formula & space group & system & method & remark & result \\
\hline
In$_6$WTa$_2$Dy$_2$Eu & Cmcm & - & ML-r2SCAN & 4f levels left out & estimated bandgap energy 0.00 eV \\
non-crystalline Hf$_{15.2}$In$_{12.9}$Al$_{5.9}$Ga$_3$O$_{63}$ & - & - & ML-r2SCAN & a learned potential made the glass & static relative permittivity ε$_r$ 15.9 \\
SnPb$_7$Te$_8$ & Fm-3m & - & ML-r²SCAN+rVV10 & without LO-TO splitting & highest optical phonon frequency at Γ 112 cm-1 \\
In$_3$Ca$_2$ & Fdd2 & - & ML-r2SCAN & - & ΔH$_f$ -0.53 eV per atom \\
ZrCa$_3$Ge$_2$Si$_3$O$_{15}$ & C2/c & - & ML-PBE0 & - & ion-clamped dielectric constant 3.05 \\
AlN(000-1)–Au interface & - & - & ML-r²SCAN with HSE06 band edges & this method failed a lab check & n-SBH 4.05 eV \\
amorphous Fe75Nb25 oxide & - & - & ML-r²SCAN with HSE06's shift & a learned potential made the glass; this method failed a lab check & estimated Tauc gap energy E$_T$ 3.94 eV \\
Zn$_4$Y & Cmcm & yttrium–zinc anti-site defect pair, charge: 0 & ML-r2SCAN & - & energy cost of swapping two nearby atoms 2.43 eV \\
GeS$_2$ & P2$_1$/c & sulfur–germanium anti-site defect pair, charge: 0 & ML-r²SCAN+rVV10 & - & energy cost of swapping two nearby atoms 4.32 eV \\
MnP-type NiSi(210)/Fe(110) interface & - & - & ML-r²SCAN+rVV10 & this method failed a lab check & work of separation 3.80 J/m^2 \\
glassy P$_{0.72}$Ge$_{0.16}$Al$_{0.12}$O$_{2.3}$ & - & - & ML-r²SCAN+rVV10 & a learned potential made the glass & density (d) 2.72 g cm⁻³ \\
BaSnO$_3$/LaGa$_{0.75}$Al$_{0.25}$O$_3$ heterojunction, (001) orientation, at the in-plane lattice constant of Sr$_{0.5}$Pb$_{0.5}$ZrO$_3$ & - & - & an ML model of a dielectric-dependent hybrid + spin-orbit coupling & this method failed a lab check & band offset CBM(LaAl$_{0.25}$Ga$_{0.75}$O$_3$) − CBM(BaSnO$_3$) 2.65 eV \\
TiCuLu$_2$O$_6$ & P2$_1$/m & - & ML-HSE06 & - & estimated bandgap energy 3.17 eV \\
RhGaCu$_2$O$_4$ & P-3m1 & - & ML-HSE06 & - & estimated bandgap energy 2.44 eV \\
RuMg$_2$Na$_2$H$_8$ & Pbam & - & an ML model of an optimally tuned hybrid with spin-orbit coupling & - & estimated bandgap energy 4.93 eV \\
monolayer SnSe on Nb2CS2 & - & - & ML-r²SCAN+rVV10 & - & work of separation without relaxation 0.43 J/m^2 \\